Machine-learning estimates (not calculations):

With ML-r²SCAN, we obtain for NiSbSc (space group F-43m) (remark: without LO-TO splitting) an ω_max(Γ) of 240 1/cm.
With ML-r2SCAN+rVV10, we obtain for AsNbPb2Se3Te4 (space group P63mc) (remark: without LO-TO splitting) an ω_max(Γ) of 263 1/cm.
Calculations on In2OS2Sb2Se3 (space group Pm) with ML-r2SCAN+rVV10 (remark: without LO-TO splitting) yield an ω_max(Γ) of 502 1/cm.
With ML-r2SCAN+rVV10, we obtain for La5Se8Tl (space group C2/m) (remark: without LO-TO splitting) an ω_max(Γ) of 188 1/cm.
Calculations on InN3Sc2 (space group I4/mmm) with ML-r²SCAN (remark: without LO-TO splitting) yield an ω_max(Γ) of 595 1/cm.
Calculations on AgSiCO4 (space group I-4) with ML-r²SCAN (remark: without LO-TO splitting) yield an ω_max(Γ) of 1378 1/cm.
With ML-r²SCAN, we obtain for Na2GaTeO4F3 (space group Imma) (remark: without LO-TO splitting) an ω_max(Γ) of 832 1/cm.
Calculations on O13Sc2Se5 (space group P-1) with ML-r²SCAN (remark: without LO-TO splitting) yield an ω_max(Γ) of 926 1/cm.
With ML-r²SCAN, we obtain for KSn2(PO4)3 (space group R-3) (remark: without LO-TO splitting) an ω_max(Γ) of 1225 1/cm.
Calculations on Cl3Nd7O17Se4 (space group P-1) with ML-r²SCAN (remark: without LO-TO splitting) yield an ω_max(Γ) of 862 1/cm.
With ML-r2SCAN+rVV10, we obtain for BiFrMgTe3 (space group P21/m) (remark: without LO-TO splitting) an ω_max(Γ) of 269 1/cm.
With ML-r²SCAN, we obtain for GeIr6MoRh2 (space group R3m) (remark: without LO-TO splitting) an ω_max(Γ) of 251 1/cm.
With ML-r2SCAN+U, we obtain for NaNiIrF6 (space group P-31c) (remark: without LO-TO splitting) an ω_max(Γ) of 551 1/cm.
With ML-r²SCAN, we obtain for As3NSi3 (space group C2) (remark: without LO-TO splitting) an ω_max(Γ) of 845 1/cm.
Calculations on Be7CaMgO16Zn7 (space group Cm) with ML-r²SCAN (remark: without LO-TO splitting) yield an ω_max(Γ) of 826 1/cm.
With ML-r2SCAN+rVV10, we obtain for Ba15Sn7Sb14As2 (space group Cmc21) (remark: without LO-TO splitting) an ω_max(Γ) of 205 1/cm.
Calculations on Br11GaKNa4Rb (space group Cm) with ML-r2SCAN+rVV10 (remark: without LO-TO splitting) yield an ω_max(Γ) of 254 1/cm.
With ML-r²SCAN, we obtain for ZnP2N6 (space group C2/c) (remark: without LO-TO splitting) an ω_max(Γ) of 1385 1/cm.
Calculations on Ba3Er2O5Te (space group P4/mmm) with ML-r²SCAN (remark: without LO-TO splitting) yield an ω_max(Γ) of 700 1/cm.
With ML-r²SCAN, we obtain for TiMn7Co12Si3As4 (space group P4/mmm) (remark: without LO-TO splitting) an ω_max(Γ) of 354 1/cm.
With ML-r²SCAN, we obtain for B3C2Sc4 (space group Cmcm) (remark: without LO-TO splitting) an ω_max(Γ) of 1056 1/cm.
With ML-r2SCAN+U, we obtain for CsF15Fe3GaNi (space group P21) (remark: without LO-TO splitting) an ω_max(Γ) of 633 1/cm.
Calculations on Ca2O11Sr2Zr4 (space group P-3) with ML-r²SCAN (remark: without LO-TO splitting) yield an ω_max(Γ) of 725 1/cm.
With ML-r²SCAN, we obtain for AlNbO4 (space group Cmmm) (remark: without LO-TO splitting) an ω_max(Γ) of 847 1/cm.